# Values estimated by a neural network for known or invented materials (not calculations)

compound, space group, case, theory, remark, result
BiAlCl6, P21/c, -, ML-r2SCAN+rVV10, without LO-TO splitting, highest phonon wavenumber at q = 0 (without LO–TO splitting) 520 cm-1
Tl6Au5, C2/m, -, ML-r2SCAN+rVV10, -, ΔH_f -0.1 eV atom⁻¹
Rh2GeS5, Pnnm, "neutral S vacancy, S-rich", ML-r2SCAN+rVV10, -, E_f 2.0 eV
YGaO3/BiGa0.25Sc0.75O3 on Sr0.5Pb0.5Zr0.75Ti0.25O3(001), -, -, an ML model of a dielectric-dependent hybrid with spin–orbit coupling, this method failed a lab check, ΔE_c (BiGa₀.₂₅Sc₀.₇₅O₃ relative to YGaO₃) -1.1 eV